These calculated values have been blurred a little, so none is exact.

In approximate r2SCAN meta-GGA, the segregation energy (from the interior of AlAs) associated with Mn_Al or Mn_Ga at the AlAs/GaAs(001) interface (1.56·10¹⁴ at./cm²) is -0.10 eV.
If you need the segregation energy (from the interior of Si) for the Ge/Si(110) heterojunction with Br incorporated interstitially at the interface (0.8·10¹⁴ at./cm²) (remark: another sort of site lies lower), approximate r2SCAN meta-GGA gives about -0.3 eV.
For Sb_P at the In0.5Al0.5P/In0.5Ga0.5P(001) interface (1.55·10¹⁴ at./cm²), we find the approximate HSE06 hybrid DFT segregation energy (from the interior of In0.5Al0.5P) to be about -0.18 eV.
The approximate r2SCAN meta-GGA prediction for the segregation energy (from the interior of GaN) of P_N at the In0.25Ga0.75N/GaN(0001) interface (2.85·10¹⁴ at./cm²) is about -0.4 eV.
Checked the approximate r2SCAN meta-GGA segregation energy (from the interior of In0.5Al0.5P) for F as an interstitial at the interface of In0.5Al0.5P on In0.5Ga0.5P(001) (0.78×10¹⁴ per cm²) and got -0.14 eV.
For C_As at the AlAs/GaAs(001) interface (0.78·10¹⁴ at./cm²), approximate r2SCAN meta-GGA gives the segregation energy (from the interior of GaAs) as about -0.59 eV.
For a system consisting of Se in place of Ge or Si at the interface of Si0.75Ge0.25 on Si(001) (0.84×10¹⁴ per cm²) (remark: the alloy is an ordered stand-in), the approximate r2SCAN meta-GGA segregation energy (from the interior of Si0.75Ge0.25) is 0.04 eV.
With exchange and correlation described by approximate r2SCAN meta-GGA, the segregation energy (from the interior of Si0.25Ge0.75) for the Ge/Si0.25Ge0.75(001) heterojunction with an interfacial Ge or Si atom replaced by Sn (1.59·10¹⁴ at./cm²) (remark: the alloy is an ordered stand-in) is 0.0 eV.
With the approximate HSE06 hybrid DFT functional, the segregation energy (from the interior of Si0.5Ge0.5) for Si0.5Ge0.5 on Ge(001) with a substitutional Sb impurity (Ge or Si site) at the interface (1.55·10¹⁴ at./cm²) (remark: the alloy is an ordered stand-in) works out to 0.10 eV.
The predicted segregation energy (from the interior of In0.5Ga0.5As) for Fe in place of Ga or In at the interface of In0.5Ga0.5As on InP(001) (1.43×10¹⁴ per cm²), using approximate HSE06 hybrid DFT, is -0.09 eV.
Approximate HSE06 hybrid DFT predicts the segregation energy (from the interior of Al0.25Ga0.75N) for Zn in place of Al or Ga at the interface of Al0.25Ga0.75N on GaN(0001) (2.85×10¹⁴ per cm²) to be about 0.00 eV.
The approximate HSE06 hybrid DFT data give the segregation energy (from the interior of Si) for thallium occupying Ge or Si lattice sites at the interface of Si0.5Ge0.5 on (001)-oriented silicon (1.69·10¹⁴ at./cm²) (remark: the alloy is an ordered stand-in) as -0.30 eV.
We consider the Ge/Si(110) heterojunction with Li incorporated interstitially at the interface (1.59·10¹⁴ at./cm²), for which the approximate HSE06 hybrid DFT segregation energy (from the interior of Si) is about -0.1 eV.
In the case of the Br interstitial at the interface between the Si layer and the underlying Si0.75Ge0.25(001) (1.66·10¹⁴ at./cm²) (remark: the alloy is an ordered stand-in), the segregation energy (from the interior of Si) from approximate r2SCAN meta-GGA is 0.0 eV.
In the approximate HSE06 hybrid DFT description of the copper interstitial at the interface between AlN and the GaN(0001) substrate (2.85·10¹⁴ at./cm²), the segregation energy (from the interior of GaN) is about 0.17 eV.
The approximate r2SCAN meta-GGA value of the segregation energy (from the interior of Ge) for the Ge/Si0.25Ge0.75(001) heterojunction with an interfacial Ge or Si atom replaced by Pb (1.59·10¹⁴ at./cm²) (remark: the alloy is an ordered stand-in) is about -0.05 eV.
